Estimated by a model fitted to DFT

Crystal; System; Method; Binding energy (positive if they attract) (Ag_Si(-1) + C_i(-1) → Ag_Si–C_i(-2)) [eV]
Si; C_i-Ag_Si pair; surrogate HSE; 1.48